# Approximate values from a learned model for materials that may not exist

Crystal  Functional  Remark  Result
In$_{62}$H$_{38}$ glass (2.191 g/cc)  ML-r2SCAN+rVV10  a learned potential made the glass  formation energy per atom 0.07 eV/atom
tungsten (110)/Sc-terminated scandium diboride (0001)  ML-r2SCAN+rVV10  this method failed a lab check  separation work 4.11 J/m2